Surrogate-model predictions

| crystal | symmetry | case | method | remark | result |
|---|---|---|---|---|---|
| zinc-blende GaP | - | iron substituting for gallium paired with a V_P vacancy | ML-predicted HSE06 | shallow levels aren't counted | ε(0/-1) referenced to the valence band edge 1.38 eV |
| monoclinic ZrO2 | P21/c | complex of W on the Zr sublattice and a single Te atom replacing O at nearest-neighbour separation | surrogate HSE06 | shallow levels aren't counted | ε(+2/+1) above the valence band maximum 3 eV |
| Al2O3 | C2/m | Sb_i, q = 0, θ-phase | ML-predicted r2SCAN | - | rate-limiting migration barrier 0.28 eV |
| monoclinic HfO2 | - | complex of a La_Hf substitution and a Co_i interstitial | surrogate HSE06 | shallow levels aren't counted | +1/0 transition level relative to the CBM (downward) 2.69 eV |
| hafnon (HfSiO4) | - | Mg substituting for Si in the first coordination shell of Mg substituting for Hf | ML-HSE06 | shallow levels aren't counted | energy of the 0/-1 transition above the valence band top 1.21 eV |
| GaN | P63mc | P migration by the vacancy mechanism, wurtzite, on Ga's site, paired with a vacancy of Ga, charge -1 | surrogate r2SCAN | - | migration barrier 3.12 eV |
| low quartz (SiO2) | - | complex of Ca in place of one Si atom and F on the O site | estimated HSE06 | shallow levels aren't counted | transition level above valence band (-1/-3) 7.48 eV |
| 4H-SiC | P63mc | Ga-on-C substitution and B at a site normally held by Si side by side | surrogate HSE06 | shallow levels aren't counted | +1/0 ionization level above the VBM 0.71 eV |
| Y2O3 | - | interstitial Cu [+2], bixbyite | estimated r2SCAN | - | migration enthalpy 0.83 eV |
| sphalerite-type CdTe | - | single Ta atom replacing Cd next to an interstitial H atom | ML-estimated HSE06 | - | association energy for Ta_Cd(+1) + H_i(-1) → Ta_Cd–H_i(0) 0.66 eV |
| indium phosphide | - | vanadium diffusing interstitially, 1+ charge state | ML-estimated r²SCAN | - | migration barrier 1.04 eV |
| rutile TiO2 | P42/mnm | C_O-Ta_Ti pair | surrogate HSE06 | - | binding energy for C_O(+6) + Ta_Ti(+1) → C_O–Ta_Ti(+7) -0.15 eV |